ML-r2SCAN+rVV10 with HSE06 band edges gives Cu₂GeS₃(010) deposited on rhombohedral BaTiO₃(112̄0) a valence offset (film less substrate) of 2.9 eV.
ML-r2SCAN+rVV10 with HSE06 band edges predicts that LaYO₃(100) deposited on LaCuOSe(100) has a valence offset (film less substrate) of -2.4 eV.
ML-r2SCAN+rVV10 with HSE06 band edges gives BaSnO₃(100) deposited on Ge₃N₄(101̄0) a valence offset (film less substrate) of -1.1 eV.
ML-r2SCAN+rVV10 with HSE06 band edges predicts that MnF₂(110) deposited on GaS(0001) has a valence offset (film less substrate) of -1.2 eV.
ML-r2SCAN+rVV10 with HSE06 band edges gives P63/mmc BaAgP(0001) on Pnma SrZnO2(100) a valence offset (film less substrate) of 2.8 eV.
ML-r2SCAN+rVV10 with HSE06 band edges gives AlP(100) deposited on BeS(111)B a valence offset (film less substrate) of 1.0 eV.
ML-r2SCAN+rVV10 with HSE06 band edges gives Fm-3m NaF(100) on P43212 Y2Ge2O7(001) a valence offset (film less substrate) of -1.5 eV.
ML-r2SCAN+rVV10 with HSE06 band edges predicts that Cu₂ZnGeSe₄(001) deposited on Ge(100), fit 2 has a valence offset (film less substrate) of -0.6 eV.
ML-r2SCAN+rVV10 with HSE06 band edges gives KDyS₂(0001) deposited on LaVO₄(010) (remark: 4f levels left out) a valence offset (film less substrate) of 4.3 eV.
ML-r2SCAN+rVV10 with HSE06 band edges predicts that NaBr(100) deposited on Ca₄P₂O(110) has a valence offset (film less substrate) of -3.5 eV.
ML-r2SCAN+rVV10 with HSE06 band edges gives YF₃(010) deposited on SrTiO₃(100), fit 3 a valence offset (film less substrate) of -3.4 eV.
ML-r2SCAN+rVV10 with HSE06 band edges predicts that LiCl(100) deposited on Sr₃SiO(001), fit 2 has a valence offset (film less substrate) of -6.0 eV.
ML-r2SCAN+rVV10 with HSE06 band edges predicts that trigonal SiO₂(101̄0) deposited on CdCN₂(112̄0) has a valence offset (film less substrate) of -2.2 eV.
ML-r2SCAN+rVV10 with HSE06 band edges predicts that hexagonal MoS₂(0001) deposited on AgAlTe₂(110) has a valence offset (film less substrate) of -0.2 eV.
ML-r2SCAN+rVV10 with HSE06 band edges gives CdP₂(100) deposited on NiSi₃P₄(100) a valence offset (film less substrate) of -0.6 eV.
ML-r2SCAN+rVV10 with HSE06 band edges predicts that BeSe(110) deposited on CsF(100), fit 2 has a valence offset (film less substrate) of 0.3 eV.